Machine-learning estimates, not calculations

compound & system & functional & result \\
\hline
baddeleyite-type HfO$_2$ & Li$_{i}$-O$_{i}$ complex & ML-estimated hybrid DFT (HSE06) & E$_b$ (Fermi level at the host's own trapped hole's level, energy released on pairing) -0.85 eV \\
4H-SiC & Bi$_{Si}$-S$_{C}$ complex & ML-hybrid DFT (HSE06) & E$_b$ (neutral defects, energy released on pairing) 1.78 eV \\